Surrogate-model predictions

| compound | space group | case | method | result |
|---|---|---|---|---|
| sphalerite (ZnS) | - | complex of a carbon interstitial defect and substitutional rhenium on the zinc site | estimated HSE06 | pairing energy for Re(Zn)^{+1} + C(i)^{+1} ⇌ (Re(Zn)-C(i))^{+2} (> 0 is attractive) 0.36 eV |
| 4H-SiC | P63mc, no. 186 | complex of substitutional sulfur on the silicon site and substitutional germanium on the silicon site | surrogate HSE06 | pairing energy for neutral defects (> 0 is attractive) 0.04 eV |
| diamond cubic Si | Fd-3m, no. 227 | complex of a lithium interstitial defect and substitutional yttrium | ML-HSE06 | pairing energy for Y(Si)^{-1} + Li(i)^{+1} ⇌ (Y(Si)-Li(i))^{0} (> 0 is attractive) 0.76 eV |
| diamond-cubic Ge | - | complex of substitutional boron and substitutional gold | estimated HSE06 | pairing energy for Au(Ge)^{0} + B(Ge)^{-1} + h⁺ ⇌ (Au(Ge)-B(Ge))^{0} (> 0 is attractive) 0.04 eV |